Ba1 Be2 Sb2 (P-3m1), Ge_Sb / ML-r²SCAN with HSE06 band edges (remark: further charges may be stable) / transition level ε(0/-) measured from the VBM: 0.02 eV
Se5 Te1 (C2), I_Se / ML-r²SCAN+rVV10 with HSE06 band edges (remark: further charges may be stable) / transition level ε(0/-) measured from the VBM: 1.00 eV
Al1 Ca8 S2 Se9 Y1 (Cmm2), S_Ca / ML-r²SCAN with HSE06 band edges (remark: further charges may be stable) / transition level ε(0/-) measured from the VBM: 1.52 eV
Bi2 S2 Te1 (R-3m), Sn_Bi / ML-r²SCAN+rVV10 with HSE06 band edges (remark: further charges may be stable) / transition level ε(0/-) measured from the VBM: 0.64 eV